A fitted model's guesses for known or invented materials.

[ML-r2SCAN] Co0.53Fe0.32P0.1Ge0.05 metallic glass (remark: a learned potential made the glass): density = 8.07 g/cm³
[ML-r2SCAN] Zr0.85W0.15 metallic glass (remark: a learned potential made the glass): density = 7.93 g/cm³
[ML-r2SCAN+rVV10] amorphous bismuth oxide (remark: a learned potential made the glass): density = 8.33 g/cm³
[ML-r2SCAN] Fe0.59Zr0.21Y0.15Ta0.05 metallic glass (remark: a learned potential made the glass): density = 7.13 g/cm³
[ML-r2SCAN+rVV10] amorphous hafnium yttrium silicon oxynitride (Hf0.58Y0.23Si0.19O1.279N0.404) (remark: a learned potential made the glass): density = 7.46 g/cm³
[ML-r2SCAN+rVV10] a-Te0.44Al0.25Se0.19La0.12 (remark: a learned potential made the glass): density = 4.91 g/cm³
[ML-r2SCAN+rVV10] amorphous indium gallium zinc oxide (Ga/(In+Ga+Zn) = 0.33, Zn/(In+Ga+Zn) = 0.13) (remark: a learned potential made the glass): density = 6.25 g/cm³
[ML-r2SCAN+rVV10] a-Zn0.8La0.12Ta0.08Ox (remark: a learned potential made the glass): density = 6.12 g/cm³
[ML-r2SCAN] amorphous Zr43Co36B10Si11 (remark: a learned potential made the glass): density = 6.94 g/cm³
[ML-r2SCAN+rVV10] a-Se0.8Si0.14Te0.06 (remark: a learned potential made the glass): density = 3.98 g/cm³
[ML-r2SCAN+rVV10] a-La0.41Zr0.36Ge0.23O1.79 (remark: a learned potential made the glass): density = 5.58 g/cm³
[ML-r2SCAN+rVV10] a-Si0.36Ge0.33Se0.21Te0.1 (remark: a learned potential made the glass): density = 4.19 g/cm³
[ML-r2SCAN+rVV10] a-Sn0.88W0.07In0.05Ox (remark: a learned potential made the glass): density = 6.60 g/cm³
[ML-r2SCAN+rVV10] a-Si0.73Li0.2B0.07O1.66 (remark: a learned potential made the glass): density = 2.24 g/cm³
[ML-r2SCAN+rVV10] amorphous La86Zr14 oxynitride with 10% N (remark: a learned potential made the glass): density = 6.08 g/cm³
[ML-r2SCAN+rVV10] a-Zr0.67Sc0.24Si0.09O1.88 (remark: a learned potential made the glass): density = 4.89 g/cm³
[ML-r2SCAN] amorphous Fe34Co43Ta9B14 (remark: a learned potential made the glass): density = 9.33 g/cm³
[ML-r2SCAN+rVV10] glassy InZrGaOx (In:Zr:Ga = 66:20:14) (remark: a learned potential made the glass): density = 6.35 g/cm³
[ML-r2SCAN+rVV10] a-Sn0.73W0.19Ga0.08O2.15 (remark: a learned potential made the glass): density = 6.48 g/cm³
[ML-r2SCAN+rVV10] amorphous Bi55Nb40Al5 oxide (remark: a learned potential made the glass): density = 6.75 g/cm³
[ML-r2SCAN+rVV10] a-Te0.54In0.46 (remark: a learned potential made the glass): density = 5.79 g/cm³
[ML-r2SCAN+rVV10] a-Te0.64Si0.26Ge0.1 (remark: a learned potential made the glass): density = 4.59 g/cm³
[ML-r2SCAN+rVV10] amorphous Ba41Nb33Ge26 oxide (remark: a learned potential made the glass): density = 4.85 g/cm³
[ML-r2SCAN] Ni0.71Hf0.16Si0.13 metallic glass (remark: a learned potential made the glass): density = 10.05 g/cm³
[ML-r2SCAN+rVV10] a-Si0.7Ba0.16La0.14O1.77 (remark: a learned potential made the glass): density = 3.58 g/cm³
[ML-r2SCAN+rVV10] a-Ge0.39Te0.34P0.15Si0.12 (remark: a learned potential made the glass): density = 4.80 g/cm³
[ML-r2SCAN+rVV10] amorphous Mo57Cu22Si21 oxide (remark: a learned potential made the glass): density = 4.32 g/cm³
[ML-r2SCAN] W0.78Ni0.11Li0.11 metallic glass (remark: a learned potential made the glass): density = 16.16 g/cm³
[ML-r2SCAN+rVV10] a-B0.56Ta0.36Sn0.08O1.9 (remark: a learned potential made the glass): density = 4.83 g/cm³
[ML-r2SCAN+rVV10] a-HfSiGeOx (Hf:Si:Ge = 60:35:5) (remark: a learned potential made the glass): density = 6.50 g/cm³
[ML-r2SCAN+rVV10] a-Zn0.66Ge0.2Sr0.14O1.2 (remark: a learned potential made the glass): density = 5.12 g/cm³
[ML-r2SCAN+rVV10] a-Se0.72In0.12Sb0.09Ba0.07 (remark: a learned potential made the glass): density = 5.01 g/cm³